formula; symmetry; theory; magnetic moment per atom [μB per atom]
PaOCl2; R3m, no. 160; ML-r²SCAN+rVV10; 0.208